Within ML-r2SCAN, the monoclinic Sr<sub>2</sub>Ag<sub>2</sub>MnO<sub>2</sub>Se<sub>2</sub> (1 0 1) surface (P2<sub>1</sub>/m) is found to have a height of occupied surface states above the valence-band maximum (VBM) of 0.40 eV.
the Cr (110)/La<sub>2</sub>SiO<sub>5</sub> (100) (X1 oxyorthosilicate type) interface was studied in ML-r2SCAN+rVV10 (remark: this method failed a lab check), where its effective work of adhesion min(W<sub>sep</sub>, 2γ_metal) equals 1.4 J/m^2.